Estimates, from a fitted model

For each compound: ML-estimated Debye temperature Θ_D [K]; ML-estimated bulk modulus [GPa]; ML-estimated tensile modulus [GPa]; ML-estimated heat of formation [eV/atom]; ML-estimated highest zone-center phonon frequency [cm⁻¹]
Zr2Ni0.93Co0.07 (I4/mcm) is 225 110 72 -0.37 217
Ba0.92Ni4Sb11.7Sn0.3 (Im-3) is 259 80 108 -0.29 220
SiMgSb2 is 245 51 57 -0.15 356
Ba2MnZn2P2O2 is 276 66 107 -1.6 460
Cs4Hf3Te14 is 142 22 29.7 -0.9 203
Rb2Pb(HO)6 is 264 33 41.0 -1.2 2556
NiSn2Pd is 265 120 121 -0.42 233
CeAs2Pt2 is 228 120 126 -1.0 236
Y3Rh0.4Pt0.6 is 189 59 54 -0.66 177
Ag0.6Cu0.4Se2 is 203 50 47.0 -0.10 243
Pd0.97Rh0.03 is 278 190 135 0.00 220
V0.9Ta0.1Au4 is 181 150 118 -0.01 195
La2.7Pr0.3Ni2B2N2.9 (I4/mmm) is 332 140 167 -1.1 950
Nd3Cu4Ag6 is 205 80 66 -0.18 181
BaCr2S4 is 303 67 86 -1.4 381
HgRuSb is 232 100 130 -0.06 238